Values estimated by a neural network for real and hypothetical materials.

formula & space group & theory & energy difference between the first and second conduction bands [eV] \\
\hline
Zn$_{2}$HgP$_{2}$Ru$_{2}$S$_{4}$ & Cmc2$_{1}$ & ML-r2SCAN+rVV10 & 0.12 \\
MgTeO$_{3}$ & C2/m & ML-DFT (r2SCAN) & 0.50 \\
NaRb$_{2}$SbSe$_{2}$S$_{2}$ & C2 & ML-r2SCAN+rVV10 & 1.17 \\
Zn$_{5}$Ra$_{6}$Ba$_{4}$Sb$_{10}$ & P$\bar{1}$ & ML-r2SCAN+rVV10 & 0.15 \\